Predictions of a model fitted to DFT for materials that may not exist (not simulated directly):

We ran ML-DFT-r2SCAN on a (011̄8)-oriented intermetallic ZrTc₃Ni₃Ru₉ surface (space group R3̄m) and found that its surface energy γ is 2.56 J m⁻². When Cs4Rb2MgV2O8Te (space group P-3m1) is calculated with ML-DFT-r2SCAN, the orientation-averaged linear expansion coefficient α(300 K) is 23.5 ppm/°C. When the orthorhombic InOF(101)/orthorhombic antiperovskite Sr₃SiO(100) heterojunction is calculated with ML-r²SCAN+rVV10 with HSE06 band edges, the valence band discontinuity ΔEv (positive if higher in InOF) is -3.69 eV. When a neutral B vacancy in BaB2S6 (space group Cmce) (B-rich) is calculated with ML-DFT-r2SCAN, the E_form is 3.06 eV. When K₆ZnZr₃Si₂O₂₄P₄ (space group P1) is calculated with ML-r²SCAN+rVV10, the E_f is -2.88 eV per atom. We ran ML-r²SCAN+rVV10 on amorphous As22Sb32Se46 (remark: a learned potential made the glass) and found that its energy of formation is -0.08 eV per atom. When Pm-3m HfIr3(110) on F-43m GaP(110) is calculated with ML-r²SCAN+rVV10 (remark: this method failed a lab check), the interfacial work of separation is 3.83 J m⁻². When Zr₂Pd/6H-SiC(0001) is calculated with ML-r²SCAN with HSE06 band edges (remark: this method failed a lab check), the Schottky barrier to the conduction band is 0.87 eV.